Machine-learning estimates, not calculations

compound  theory  remark  ideal work of separation [J/m2]
I4/mmm TiGa3(001) on Pm-3m K3AuO(110)  ML-r2SCAN+rVV10  this method failed a lab check: work of separation  0.4
Fddd Sc2Te3(001) on Pnma SrZrO3(001)  ML-r2SCAN+rVV10  -  1.4
P6/mmm VB2(10-11) on P63/mmc WB2(0001)  ML-r2SCAN+rVV10  -  5.2
P4/mmm PdHg(101) on Fm-3m PtIn2(111)  ML-r2SCAN+rVV10  -  1.7
P6_222 NbGe2(0001) on P6_3/mmc Ho(10-11)  ML-r2SCAN+rVV10  -  3.1
P-6m2 NbN(10-10) on C2/m CuNbO3(021)  ML-r2SCAN+rVV10  this method failed a lab check: work of separation  1.1
R32 Ni3Se2(01-12) on Cmcm LaRh(010)  ML-r2SCAN+rVV10  -  2.1
Fm-3m Pd(100) on I4_1/amd MoB(001)  ML-r2SCAN+rVV10  -  4.3
Pmmn TaNi3(010) on P2/c GdTaO4(010)  ML-r2SCAN+rVV10  this method failed a lab check: work of separation  1.9
Fm-3m Ag(111) on P4/mbm Hf3Si2(110)  ML-r2SCAN+rVV10  -  2.9
Cmcm HfTe5(021) on P6/mmm ThNi2(10-11)  ML-r2SCAN+rVV10  -  2.1
Im-3m Ta(110) on Fm-3m Tl2PtCl6(110)  ML-r2SCAN+rVV10  this method failed a lab check: work of separation  2.2
I4/mmm TaNi2(110) on P6/mmm ScB2(10-11)  ML-r2SCAN+rVV10  -  4
P6_3/mcm Ta5N6(0001) on F-43m ZnTe(111)B  ML-r2SCAN+rVV10  this method failed a lab check: work of separation  1.9
P2_1/c MoO2(10-1) on P-3m1 PtSe2(0001)  ML-r2SCAN+rVV10  -  0.3
P6_3/mmc Ti2GaN(0001) on I-42d AgInTe2(110)  ML-r2SCAN+rVV10  this method failed a lab check: work of separation  2.5